| crystal | symmetry | system | functional | remark | result |
|---|---|---|---|---|---|
| Ti3PoO8 | P-1 | interstitial Po | ML-HSE06 | further charges may be stable | transition level above valence band (0/-1) 2.9 eV |
| LiTeSb | F-43m | - | ML-r2SCAN | - | resistivity at 300 K 50 μΩ cm |
| NbCuO3 | C2/m | molybdenum on the niobium site | ML-HSE06 | further charges may be stable | transition level above valence band (+1/0) 1.1 eV |
| amorphous (Bi2O3)0.493(ZrO2)0.343(HfO2)0.164 | - | - | ML-r²SCAN+rVV10 | a learned potential made the glass | Young's modulus 63 GPa |
| MnFeSi | Pnma | (101) surface | ML-RPBE | - | adsorption energy of N by RPBE -0.6 eV |
| Zr2MoN2 | I4/mmm | - | ML-HSE06 | - | estimated band gap 0.0 eV |
| amorphous Ba21Si37Se42 (at.%) | - | - | ML-r²SCAN+rVV10 | a learned potential made the glass | formation energy -0.9 eV/atom |
| amorphous Hf0.6Si0.27Al0.13O1.09N0.56 | - | - | ML-r²SCAN+rVV10 | a learned potential made the glass | Young's modulus 151 GPa |
| largely disordered Be3Pt in contact with amorphous ZrO2 | - | - | ML-r2SCAN | a learned potential made the glass; this method failed a lab check | effective work function 3.8 eV |
| Mo3Sn5Se2O20 | P2_13 | - | ML-r2SCAN | - | estimated band gap 3.3 eV |
| Sn3Ga in contact with amorphous HfO2 | - | - | ML-r2SCAN | a learned potential made the glass; this method failed a lab check | effective work function 4.1 eV |
| ScAlRh4Ga2 | P4/mmm | - | ML-r2SCAN | - | plasma frequency 3.5 eV |
| GeTi7O16 | P3_121 | - | ML-r2SCAN | - | electron effective mass 3 m_e |
| Cu3Au (111) on Ni2Si (100) | - | - | ML-r²SCAN+rVV10 | this method failed a lab check | work of separation 3.0 J/m² |
| CaNaSb | P4/nmm | - | ML-r²SCAN and r²SCAN+rVV10 | - | electronic permittivity 7.2 |
| TaMn2Ba4SbO11F | Cm | - | ML-r2SCAN | - | formation energy -2.8 eV/atom |
| BAsO3Se | P3_1 | T = 300 K | ML-r2SCAN | - | isotopically pure lattice thermal conductivity 3.2 W/(m K) |
| Sb3Pd in contact with amorphous ZrO2 | - | - | ML-r2SCAN | a learned potential made the glass; this method failed a lab check | effective work function 4.7 eV |
| SnScAgS3 | Cmcm | - | ML-r2SCAN | - | electronic permittivity by r2SCAN 10 |
| amorphous (La2O3)0.293(SiO2)0.4(Al2O3)0.136(SrO)0.171 | - | - | an ML model of a learned potential | - | density 4.6 g/cm³ |
| monolayer SnS on CoSi2(110) | - | - | ML-r²SCAN+rVV10 | - | unrelaxed work of separation 1.5 J/m² |
| NaLiMg2P2 | P-1 | - | ML-r2SCAN | - | electronic permittivity 6.1 |
| CaSb4O7 | R3m | - | ML-r²SCAN+rVV10 | without LO-TO splitting | highest zone-center phonon 748 cm-1 |
| SnZn4Nd5 | P4/mmm | - | ML-r2SCAN | - | bulk modulus 57 GPa |